Estimates, from a fitted model

For each compound: ML-estimated rigidity modulus [GPa]; ML-estimated thermal conductivity [W/(cm K)]; ML-estimated Debye temperature Θ_D [kelvin]; ML-estimated formation energy [eV per atom]
NaFe4Si3Mo2O17 | 43, 0.0238, 470, -2.26
HoSeF | 39, 0.0388, 270, -3.13
Ti3Si0.11Ge0.89C2 | 130, 0.351, 730, -0.91
MnGeP2 (manganese germanium diphosphide) | 35, 0.132, 370, -0.26
MnF4 (I41/a) | 17, 0.0255, 300, -2.32
Nd0.3Lu0.7 | 23, 0.104, 170, -0.09
hexagonal Ti2LaC0.12Tl0.88 (P6_3/mmc, No. 194) | 33, 0.0171, 230, -0.29
Yb2BaAl2S7 | 26, 0.0103, 270, -1.95
Nb2S3 | 62, 0.0423, 360, -1.26
Sn2Cu | 28, 0.413, 230, -0.05
Ca1.95Sr0.05RuO4 | 46, 0.0357, 400, -2.45
Zr0.6Sc2.4Ti2 | 32, 0.156, 330, -0.09
Sn2Ge | 28, 0.081, 240, 0.01
Hf0.85Ti0.15C0.967 | 190, 0.311, 580, -1.07
Ni6V3S10 | 48, 0.0306, 360, -0.73
CaDy2Co2O7 | 80, 0.0278, 450, -2.75
Co5SiGe2 | 80, 0.117, 420, -0.31
tetragonal CrTaSe4 (P4_2/mnm, No. 136) | 28, 0.0244, 210, -0.80
NiO2 (nickel dioxide) | 55, 0.61, 470, -0.77
Rb0.24Li5.76HgS4 | 23, 0.0189, 310, -1.26
ZnFeSi2O6 | 59, 0.0366, 550, -2.57
ErSc2Pd12 | 58, 0.383, 290, -0.66
Cu6Pb5 | 23, 0.263, 190, 0.05
TaC0.9506B0.0294 | 220, 0.473, 600, -0.73
C0.03Ge0.97O2 | 40, 0.146, 420, -1.93
AgMg2AlS4 | 20, 0.0139, 310, -1.31
cubic Si0.01Sn0.99Te (Fm-3m, No. 225) | 22, 0.0368, 200, -0.30
KTi3F13 | 18, 0.0163, 310, -3.54
Al2Dy2La4BaO13 | 72, 0.0192, 430, -3.72
NdCu0.95Ni0.05O2.968 | 69, 0.0377, 430, -2.27
LaAl0.39Ni4.61 | 58, 0.207, 370, -0.31
rhombohedral B4N (R-3m, No. 166) | 210, 0.94, 1400, -0.45